# Machine-learning estimates for real and hypothetical materials (not simulated directly)

Ni2Pd3Sb4Zr2 (No. 1), neutral point defect Va_{Pd}, Pd-rich growth conditions | ML-r²SCAN | formation energy 1.1 eV
Ga2Ir2NiPdPt2 (No. 160), neutral point defect Va_{Pd}, Pd-rich growth conditions | ML-r2SCAN+rVV10 | formation energy 0.8 eV